Estimated by a model fitted to DFT

{"compound": "corundum (aluminum oxide)", "system": "Na_Al-F_i associate", "method": "estimated DFT-HSE06", "remark": "shallow levels aren't counted", "E(+/2+) - E_VBM [eV]": 0.29}
{"compound": "HfZrO4 (HZO)", "space_group": "Pc", "system": "S_O-V_Zr associate, atomically ordered alloy", "method": "ML-DFT-HSE06", "remark": "shallow levels aren't counted", "E(2+/4+) - E_VBM [eV]": 1.93}